crystal; symmetry; functional; elastic shear modulus [GPa]
Sr4B6O12Te; I-43m; ML-r²SCAN; 51
CeAgPO; P4/nmm; ML-r²SCAN; 52
Hf2ZrMg4Si4; Immm; ML-PBEsol; 60
BaScAlO4; P-1; ML-r²SCAN; 37.6
Ca3TmAl3CuAs2; Pmmm; ML-r²SCAN; 44.2
Rb3TlRh2I10; P42/ncm; ML-r²SCAN; 5.9
Bi2Te; Fm-3m; ML-r²SCAN; 12.4
YCr6Cl18; R-3; ML-r2SCAN+rVV10; 13.9